Within an ML model of the study of a defect (r2SCAN, against HSE06's band edges), a Se-on-Cl substitution in La₂NHCl₂ (Ibam) (remark: further charges may be stable) is found to have a ΔHf of the defect at EF = E_VBM + Eg/2 in its most favorable growth limit of 1.12 eV. A vanadium-on-Cu substitution in Cu₃PSe₂S₂ (Pmn2₁) was studied in an ML model of the study of a defect (r2SCAN, against HSE06's band edges) (remark: further charges may be stable), where its ΔHf of the defect at EF = E_VBM + Eg/2 in its most favorable growth limit equals 2.45 eV. Mg on the Zn site in MgZnTeS (R3m) (optimal growth conditions for forming the defect) was studied in ML-r2SCAN with HSE06 band edges (remark: further charges may be stable), where its defect formation enthalpy with the Fermi energy at midgap equals 0.13 eV. A Cu-on-Ge substitution in Ag₂GeS₃ (Cmc2₁) (optimal growth conditions for forming the defect) was studied in ML-r2SCAN with HSE06 band edges (remark: further charges may be stable), where its defect formation enthalpy with the Fermi energy at midgap equals 1.09 eV. The H interstitial in BaMo₂IrO₉ (P2₁) (optimal growth conditions for forming the defect) was studied in ML-r2SCAN with HSE06 band edges (remark: further charges may be stable), where its defect formation enthalpy with the Fermi energy at midgap equals 0.06 eV. An O-on-N substitution in Ho₆BeSiSe₆N₄ (R3) (optimal growth conditions for forming the defect) was studied in ML-r2SCAN with HSE06 band edges (remark: further charges may be stable), where its defect formation enthalpy with the Fermi energy at midgap equals 0.08 eV. A Br-on-Se substitution in HgBeSe₂ (I4̄2d) (optimal growth conditions for forming the defect) was studied in ML-r2SCAN with HSE06 band edges (remark: further charges may be stable), where its defect formation enthalpy with the Fermi energy at midgap equals 0.39 eV. A F-on-Se substitution in Cd₃Se₂S (Cc) (optimal growth conditions for forming the defect) was studied in ML-r2SCAN+rVV10 with HSE06 band edges (remark: further charges may be stable), where its defect formation enthalpy with the Fermi energy at midgap equals 0.67 eV. A Mg-on-Cu substitution in CuScO₂ (P6₃/mmc) (optimal growth conditions for forming the defect) was studied in ML-r2SCAN with HSE06 band edges (remark: further charges may be stable), where its defect formation enthalpy with the Fermi energy at midgap equals 2.79 eV. Within ML-r2SCAN with HSE06 band edges, a La-on-Y substitution in YCuSe₂ (C2/m) (optimal growth conditions for forming the defect) (remark: further charges may be stable) is found to have a defect formation enthalpy with the Fermi energy at midgap of 0.31 eV. An As-on-Ge substitution in ZrGeO₄ (I4₁/a) (optimal growth conditions for forming the defect) was studied in ML-r2SCAN with HSE06 band edges (remark: further charges may be stable), where its defect formation enthalpy with the Fermi energy at midgap equals 0.12 eV. A Ru-on-Al substitution in alumotantite (AlTaO₄) was studied in an ML model of the study of a defect (r2SCAN, against HSE06's band edges) (remark: further charges may be stable), where its ΔHf of the defect at EF = E_VBM + Eg/2 in its most favorable growth limit equals 0.67 eV. Nd on Cd's site in CdBe4Te5 (I-4m2) was studied in an ML model of the study of a defect (r2SCAN+rVV10, against HSE06's band edges, with one trapped carrier's self-interaction removed) (remark: further charges may be stable), where its ΔHf of the defect at EF = E_VBM + Eg/2 in its most favorable growth limit equals 2.48 eV. Within ML-r2SCAN with HSE06 band edges, interstitial O in SrAl2O4 (Pnma) (in the growth that favours it most) (remark: further charges may be stable) is found to have a defect formation enthalpy with the Fermi energy at midgap of 3.16 eV. Within ML-r2SCAN+rVV10 with HSE06 band edges, Ni on Cd's site in MgCd3Te4 (Amm2) (in the growth that favours it most) (remark: further charges may be stable) is found to have a defect formation enthalpy with the Fermi energy at midgap of 0.93 eV. Within ML-r2SCAN with HSE06 band edges, a Ru-on-P substitution in BeP₂ (P4₃2₁2) (optimal growth conditions for forming the defect) (remark: further charges may be stable) is found to have a defect formation enthalpy with the Fermi energy at midgap of 3.59 eV. Within ML-r2SCAN with HSE06 band edges, interstitial H in Cu2InAlS4 (I-4) (in the growth that favours it most) (remark: further charges may be stable) is found to have a defect formation enthalpy with the Fermi energy at midgap of 1.75 eV. Within an ML model of the study of a defect (r2SCAN, against HSE06's band edges), a F-on-S substitution in SiS₂ (I4̄2d) (remark: further charges may be stable) is found to have a ΔHf of the defect at EF = E_VBM + Eg/2 in its most favorable growth limit of 1.58 eV. The H interstitial in Be₃CdSe₄ (I4̄2m) was studied in an ML model of the study of a defect (r2SCAN, against HSE06's band edges) (remark: further charges may be stable), where its ΔHf of the defect at EF = E_VBM + Eg/2 in its most favorable growth limit equals 2.14 eV. A F-on-S substitution in Cd₃MgS₄ (P4̄3m) (optimal growth conditions for forming the defect) was studied in ML-r2SCAN with HSE06 band edges (remark: further charges may be stable), where its defect formation enthalpy with the Fermi energy at midgap equals 1.09 eV. Within ML-r2SCAN+rVV10 with HSE06 band edges, a missing Cd atom in CdZnS₂ (P3m1) (optimal growth conditions for forming the defect) (remark: further charges may be stable) is found to have a defect formation enthalpy with the Fermi energy at midgap of 1.63 eV. Within ML-r2SCAN+rVV10 with HSE06 band edges, a N-on-Se substitution in AlSiSe₃ (P3̄1m) (optimal growth conditions for forming the defect) (remark: further charges may be stable) is found to have a defect formation enthalpy with the Fermi energy at midgap of 2.54 eV. A missing Se atom in Ta₂Sn₃Se₈ (Pbam) (optimal growth conditions for forming the defect) was studied in ML-r2SCAN with HSE06 band edges (remark: further charges may be stable), where its defect formation enthalpy with the Fermi energy at midgap equals 1.15 eV. Within ML-r2SCAN+rVV10 with HSE06 band edges, a missing Sb atom in InAl₂Sb₃ (P6₃mc) (optimal growth conditions for forming the defect) (remark: further charges may be stable) is found to have a defect formation enthalpy with the Fermi energy at midgap of 2.05 eV. Within ML-r2SCAN with HSE06 band edges, a Fe-on-Ni substitution in Ni₃MgO₄ (Pmn2₁) (optimal growth conditions for forming the defect) (remark: further charges may be stable) is found to have a defect formation enthalpy with the Fermi energy at midgap of 0.60 eV. Within ML-r2SCAN with HSE06 band edges, a missing N atom in Mg₃Tl₁₀Cd₂Ge₅N₂₀ (P4) (optimal growth conditions for forming the defect) (remark: further charges may be stable) is found to have a defect formation enthalpy with the Fermi energy at midgap of 0.19 eV. A Li-on-Zn substitution in Ni₂ZnO₃ (P3̄m1) (optimal growth conditions for forming the defect) was studied in ML-r2SCAN with HSE06 band edges (remark: further charges may be stable), where its defect formation enthalpy with the Fermi energy at midgap equals -0.62 eV. Within an ML model of the study of a defect (r2SCAN, against HSE06's band edges, with one trapped carrier's self-interaction removed), the Na interstitial in C₃H₆NO₅PZn (P2₁/c) (remark: further charges may be stable) is found to have a ΔHf of the defect at EF = E_VBM + Eg/2 in its most favorable growth limit of 1.48 eV. A Sm-on-Ag substitution in AgZnInSe₃ (Cm) (optimal growth conditions for forming the defect) was studied in ML-r2SCAN+rVV10 with HSE06 band edges (remark: further charges may be stable), where its defect formation enthalpy with the Fermi energy at midgap equals 2.11 eV. Within an ML model of the study of a defect (r2SCAN, against HSE06's band edges), the Cu interstitial in BiAlO₃ (R3c) (remark: further charges may be stable) is found to have a ΔHf of the defect at EF = E_VBM + Eg/2 in its most favorable growth limit of 3.11 eV. A Ni-on-Sb substitution in ScSb₃Te₆ (R3̄m) (optimal growth conditions for forming the defect) was studied in ML-r2SCAN+rVV10 with HSE06 band edges (remark: further charges may be stable), where its defect formation enthalpy with the Fermi energy at midgap equals 0.85 eV. Within ML-r2SCAN with HSE06 band edges, a missing Ni atom in ThNiSb (F4̄3m) (optimal growth conditions for forming the defect) (remark: further charges may be stable) is found to have a defect formation enthalpy with the Fermi energy at midgap of 0.28 eV.